| formula | space group | method | electron effective mass m_n* (density of states) [m_e] |
|---|---|---|---|
| Ga4K3Rb9Se9Te3 | P-1 | ML-r2SCAN+rVV10 | 0.49 |
| TeH12WC8N4O8 | P1 | ML-r2SCAN+rVV10 | 8.5 |
| CrMo15O48Y16 | P-1 | ML-r2SCAN+U | 5.9 |
| GdO4Zr | C2/c | ML-r2SCAN | 4.8 |
| Cs4EuLi2S9SiV | P21/m | ML-r2SCAN | 8.5 |
| AgP2PrPtS3 | P-1 | ML-r2SCAN+rVV10 | 0.79 |
| C12H10O12Sr3 | C2/c | ML-r2SCAN+rVV10 | 6.5 |
| PuRb3Se8Y3 | R-3m | ML-r2SCAN+rVV10 | 7.1 |
| Ga5S13Y3Zn | Cmc21 | ML-r2SCAN | 1.06 |
| BiCs2Te4Y | P2/m | ML-r2SCAN+rVV10 | 0.56 |
| CsHRb2Te | P4/mmm | ML-r2SCAN+rVV10 | 0.62 |
| Cs3O2S2V | Imm2 | ML-r2SCAN+rVV10 | 4.8 |